Source of all values: a machine-learned model estimating the named method's output, not calculations or measurements. Some random noise has been added.

The surrogate HSE06 result for the pair dissociation energy (energy needed to split the neutral pair into isolated neutral defects) of a single F interstitial adjacent to a single S interstitial in monoclinic HfO2 is 2.12 eV.
Estimated binding energy (cost of moving the two defects far apart, all species neutral) for interstitial Ta paired with the O_S substitutional defect at nearest-neighbour distance in bulk 2H-MoS2 (surrogate HSE06): 1.1 eV.
Surrogate HSE06 | the nearest-neighbour configuration of Li substituting for Ti and Te occupying one O site in rutile TiO2 | neutral-pair binding energy | 4.9 eV
This section concerns GaAs with the Pt-on-Ga substitution sitting right next to the Ru interstitial, whose neutral-pair binding energy (positive when the pair is more stable than its separate neutral parts) in surrogate HSE06 is 0.7 eV.
We report the surrogate HSE06 pair binding energy (energy of the isolated neutral defects minus that of the neutral pair) for La substituting for Al immediately neighbouring one Ni atom in an interstitial position in θ-Al2O3 as about -0.25 eV.
We report the surrogate HSE06 binding energy (drop in energy from two distant neutral defects to one neutral pair) for an extra Cu atom on the monolayer and Nb at a site normally held by W in adjacent positions in the monolayer WSe2 lattice as 2.0 eV.
The surrogate HSE06 prediction for the pair binding energy (neutral charge states, negative if unbound) of Si substituting for Mo and the Mo vacancy in adjacent positions in the monolayer MoSe2 lattice is about 1.1 eV.
The association energy (energy released on pairing, with all species neutral) obtained with surrogate HSE06 for the 1NN complex of substitutional Cd on the Ga site with an empty O lattice site in crystalline InGaZnO4, with Ga and Zn ordered in rows is 3.0 eV.
Note that the surrogate HSE06 pairwise binding energy for the nearest-neighbour configuration of the Nb-on-N substitution and a single In atom replacing N in orthorhombic Si2N2O (remark: all defects neutral) is -0.2 eV.
For the binding energy (energy released when two neutral defects form a neutral pair) of an extra Ti atom between lattice sites in the first coordination shell of substitutional Se on the As site in zinc-blende AlAs, surrogate HSE06 yields 0.1 eV.
This section concerns a complex of C occupying one Te site and an interstitial Pd atom at nearest-neighbour separation in CdTe (F-43m), whose defect-pair binding energy (all species neutral, positive for attraction) in surrogate HSE06 is about 1.6 eV.
Density functional theory with surrogate HSE06 puts the pair dissociation energy (energy needed to split the neutral pair into isolated neutral defects) for the nearest-neighbour configuration of an extra vanadium atom between lattice sites and the Ag interstitial in GeO2 (P3121) at -0.02 eV.
Property: pairing energy (isolated neutral defects minus neutral pair, positive if bound); system: the first-neighbour pair formed by Zr at an interstitial site and an extra Cu atom between lattice sites in fluorite CeO2; surrogate HSE06 value: about 0.7 eV.
At the surrogate HSE06 level, the neutral-pair binding energy for the first-neighbour pair formed by the As-on-O substitution and Pd at an interstitial site in rutile GeO2 is about 3.2 eV.
Checked the surrogate HSE06 binding energy (cost of moving the two defects far apart, all species neutral) for Nb substituting for Si and N at an interstitial site on neighbouring sites in HfSiO4 (I41/amd) and got about 4.93 eV.
